crystal	space group	theory	remark	result
CsK3Ge2W6O24	P-1	ML-r2SCAN+D4	-	shear modulus 29.3 GPa
monoclinic Ba7Co2Ge4Pt	C2/m	ML-HSE06	-	predicted band gap 0.00 eV
(110) orthorhombic PdO2 surface	Pnnm	ML-r2SCAN+U+rVV10	-	ionization potential 7.53 eV
TlW on top of a-ZrO2	-	ML-r2SCAN	a learned potential made the glass	unrelaxed work of separation 0.53 J/m²